Estimated by a model fitted to DFT

ML-estimated r2SCAN+rVV10 predicts that trigonal MgAl2C2(0001)/hexagonal silicon nitride (11-20) has a work of separation of 1.5 J/m².

ML-estimated r2SCAN+rVV10 gives P63/mcm Hf5Ge3(10-11) on P63/mmc Co(10-10) a work of separation of 4 J/m².

ML-estimated r2SCAN+rVV10 gives hexagonal scandium monotelluride (10-10)/cubic cadmium sulfide (111)A (remark: this method failed a lab check: work of separation) a work of separation of 0.67 J/m².

ML-estimated r2SCAN+rVV10 predicts that Cmcm HfGe2(021) on Cmcm Pd3Te2(010) has a work of separation of 1.97 J/m².

ML-estimated r2SCAN+rVV10 predicts that Pnma PtSi(011) on R-3m RbSmS2(11-20) (remark: this method failed a lab check: work of separation) has a work of separation of 1.11 J/m².

ML-estimated r2SCAN+rVV10 predicts that Sr(001) on S-ended Ti2SC(0001) (211 MAX structure) (remark: this method has passed no lab check, and failed one on pairs that react) has a work of separation of 2.29 J/m².

ML-estimated r2SCAN+rVV10 predicts that tungsten(110) deposited on lithium phosphate (010) (remark: this method failed a lab check: a work of adhesion's change between two substrates) has a work of separation of 0.69 J/m².

ML-estimated r2SCAN+rVV10 gives cubic lanthanum monosulfide (100)/orthorhombic Y3Ge4(001) a work of separation of 1.08 J/m².

ML-estimated r2SCAN+rVV10 gives cubic dysprosium dihydride (111)/rhombohedral aluminum fluoride (0001) (remark: this method failed a lab check: work of separation) a work of separation of 1.12 J/m².

ML-estimated r2SCAN+rVV10 gives Pm-3n V3Sn(100) on R-3m MgCN2(01-12) (remark: this method failed a lab check: work of separation) a work of separation of 1.21 J/m².

ML-estimated r2SCAN+rVV10 gives C15 MgCu2(100)/CsCl-type SmRh(100) a work of separation of 3.56 J/m².

ML-estimated r2SCAN+rVV10 gives tetragonal niobium phosphide (103)/rhombohedral barium hexafluoronickelate(IV) (10-10) (remark: this method failed a lab check: work of separation) a work of separation of 1.51 J/m².